Sc4Be3Si3B12N22 [I-42m] by ML-r²SCAN → ion-clamped dielectric constant 5.29
(100)-oriented Sr2V3O8 surface [C2/m, No. 12], from the bulk band edges by ML-HSE → E_vac − E_VBM 2.64 eV
monoclinic La2SiO5(100)/tetragonal PbTiO3(100) by ML-r2SCAN+rVV10 with HSE06 band edges → Ev(La2SiO5) - Ev(PbTiO3) -1.12 eV
RbKInF5 [C2/c, No. 15] by ML-r²SCAN → effective mass (holes) 14.4 m0
cubic RuTe2(100) with a monoclinic CuAl(001) overlayer by ML-r2SCAN+rVV10 (remark: this method failed a lab check) → W_sep 1.67 J m-2
La2NCl3 [C2/m, No. 12] by ML-HSE → ion-clamped dielectric constant 3.83
BaCdTa2O7 [Imma], (110) surface by ML-r²SCAN → surface energy γ 1.17 J m-2
C15H14O5 [P2_1, No. 4] by ML-HSE06, on the structure from r2SCAN+rVV10 → ε∞ (HSE06) 2.79
rutile-structured SnO2(110) covered by CoAl(110) by ML-r2SCAN+rVV10 with HSE06 band edges → φBn -0.31 eV
ScNiSn [P-4m2] by ML-GGA-PBEsol → B0 108 GPa
amorphous Al2O3/PdSn interface, with 7 interfacial O atoms per nm² by ML-r²SCAN (remark: a learned potential made the glass) → work of adhesion Wad for rigid separation 2.44 J m-2
trigonal SiO2(01-11) with an orthorhombic RbO(011) overlayer by ML-r2SCAN+rVV10 (remark: this method failed a lab check) → W_sep 0.48 J m-2
SrCa3Th16Si12N8 [R-3m], (0001) surface by ML-r²SCAN → surface energy γ 0.85 J m-2
amorphous SiO2/CrTa interface by ML-r²SCAN (remark: a learned potential made the glass; this method failed a lab check) → effective work function 4.02 eV
Y2NiZn16 [R3m, No. 160] by ML-HSE → predicted Eg 0.00 eV
Y4Ga2N [I4/mmm] by ML-GGA-PBEsol → B0 75 GPa